# Values estimated by a neural network for real and hypothetical materials

LaSc0.25In0.75O3/Ca0.5Pb0.5HfO3 on KTaO3(001) / an ML model of a dielectric-dependent hybrid + SOC (remark: this method failed a lab check) / ΔEc (Ca0.5Pb0.5HfO3 relative to LaSc0.25In0.75O3): -0.4 eV